Compound  Space group  Case  Method  Remark  Result
Zn8Y6Pt  R-3  -  ML-r2SCAN  -  K0 70 GPa
NiFe6Si  Pm-3  (210) facet  ML-r2SCAN  -  work function 4.3 eV
Er(10-11) [P63/mmc] contact to GdGaO3(001) [Pnma]  -  -  ML-r2SCAN+rVV10 with HSE06 band edges  this method failed a lab check; 4f levels left out  n-type Schottky barrier height 1.7 eV
interface of β-AlGaO3 with β-Al0.75In0.25GaO3 on β-Al0.75In0.25GaO3(−201)  -  -  an ML model of a dielectric-dependent hybrid + SOC  this method failed a lab check  valence-band offset (β-AlGaO3 minus β-Al0.75In0.25GaO3) -0.2 eV
glassy MgSiTiOx (Mg:Si:Ti = 49:34:17)  -  -  ML-r2SCAN  a learned potential made the glass  ΔEf -3.0 eV per atom
Nb13O33  P2/m  -  ML-r2SCAN  -  shear modulus μ 66 GPa
amorphous Ga15Sb15La27Se43  -  -  ML-r2SCAN with HSE06's shift  a learned potential made the glass; this method failed a lab check  predicted Tauc band gap 1.6 eV
Fe4NiGa2  R-3m  -  ML-r2SCAN  -  K0 155 GPa
amorphous Sb45La44Y11 oxide  -  -  an ML model of a learned potential  -  density 5.3 g/cc
Ba3Si4Ge2Pd6  P2/c  -  ML-r2SCAN  -  K0 75 GPa
LaSc2N3  Pm  -  ML-HSE06  -  predicted bandgap energy 1.0 eV
Nb3Mo3C  Fd-3m  (111) facet  ML-r2SCAN  -  r²SCAN adsorption energy of CH3 -0.5 eV
SnHg3Pd2S6  P42/nmc  -  ML-DD-r2SCANH with spin-orbit coupling  -  predicted bandgap energy 1.0 eV
Y2RuCu2  Cmcm  (010) surface  ML-r2SCAN  -  E_surf 1.0 J/m²
GePdO2  R-3m  -  ML-r2SCAN+rVV10  -  shear modulus μ 72 GPa
interface of KTaO3 with CaZr0.75Ti0.25O3 on Ca0.5Pb0.5Zr0.5Ge0.5O3(001)  -  -  an ML model of a dielectric-dependent hybrid + SOC  this method failed a lab check  valence-band offset (KTaO3 minus CaZr0.75Ti0.25O3) 0.2 eV
TbFe10Sn6Os3Pt9  P4/mmm  -  ML-r2SCAN  -  formation energy -0.2 eV per atom
SnTaCo6  Fm-3m  (100) facet  ML-r2SCAN  -  E_surf 2.0 J/m²
amorphous Ca55Sr33Si12 oxide  -  -  ML-r2SCAN with HSE06's shift  a learned potential made the glass; this method failed a lab check  predicted Tauc band gap 4.4 eV
stack of two CdSb2O3I2 monolayers  -  -  ML-r2SCAN+rVV10  this method failed a lab check  W_sep 0.26 J/m²
AlAgO4  P2/c  -  ML-r2SCAN  without LO-TO splitting  highest optical phonon frequency at Γ 836 1/cm
HgS2O7  P21/c  (011) facet, from the bulk band edges  ML-r2SCAN  -  IP 8.7 eV
CoSi2(111)/monolayer SnO  -  -  ML-r2SCAN+rVV10 with HSE06 band edges  this method failed a lab check  n-type Schottky barrier height 1.6 eV
zinc  I4/mmm  O in dilute solid solution  ML-r2SCAN  -  enthalpy of solution from the pure element -0.8 eV
Sc4N3F2  C2/m  -  ML-r2SCAN  -  formation energy -2.7 eV per atom
Sc4Cu7Si2  Pbam  -  ML-r2SCAN  -  ωp 2.9 eV
Zn in W at 550 K  -  -  ML-r2SCAN  -  segregation free energy at grain boundaries (ΔF_seg) -0.9 eV
In0.0625Ga0.9375As/GaAs0.875P0.125 on ZnSe(110)  -  -  ML-HSE06 + SOC  this method failed a lab check  conduction-band offset (GaAs0.875P0.125 minus In0.0625Ga0.9375As) 0.1 eV
NiCdPbGeSiAs5  P1  -  ML-r2SCAN+rVV10  -  predicted bandgap energy 0.0 eV
Co(0001)/monolayer HfS2  -  -  ML-r2SCAN+rVV10 with HSE06 band edges  this method failed a lab check  n-type Schottky barrier height 0.3 eV
LaRhO3(100) [Pnma] covered by DyCl3(001) [Cmcm]  -  -  ML-r2SCAN+rVV10  this method failed a lab check  ideal work of separation 1.1 J/m²
TaSi2(10-10) [P6422] contact to BaO(100) [Fm-3m], coincidence cell 2  -  -  ML-r2SCAN+rVV10 with HSE06 band edges  this method failed a lab check  n-type Schottky barrier height 0.2 eV